Output of a DFT surrogate for materials that may not exist (not first-principles results).

Formula & Symmetry & System & Functional & Ionization potential [eV] \\
\hline
CdP2 & Pna21 & (110) surface, from the bulk band edges & ML-hybrid DFT (HSE06) & 5.10 \\
BiMn$_{2}$O$_{6}$Sn(101) & P1 & from the bulk band edges & ML-hybrid DFT (HSE06) & 5.13 \\
AsCdGaTe$_{4}$(110) & I$\bar{4}$ & from the bulk band edges & ML-hybrid DFT (HSE06) & 5.45 \\
MgSiAs2 & P-42c & (211) surface, from the bulk band edges & ML-DFT (r2SCAN) & 5.22 \\
InGa7Se20 & Cm & (131) surface, from the bulk band edges & ML-DFT (r2SCAN) & 5.55 \\
B$_{2}$Co$_{3}$O$_{6}$ kotoite(011) & - & from the bulk band edges & ML-r2SCAN+U & 6.10 \\
RbU2O6 & P4mm & (104) surface, from the bulk band edges & ML-hybrid DFT (HSE06) & 5.97 \\
AgBSSe(010) & Cc & from the bulk band edges & ML-r2SCAN+rVV10 & 5.47 \\